Machine-learning estimates, not calculations

At the surrogate r²SCAN+rVV10 level, CsCl-type TiTc (110) grown on cubic ScB$_{12}$ (110) shows a work of separation of 5.53 J/m².
According to surrogate r²SCAN+rVV10, cubic TaN (100) grown on scheelite ZrGeO$_{4}$ (001) (remark: this method failed a lab check: work of separation) has a work of separation of 1.84 J/m².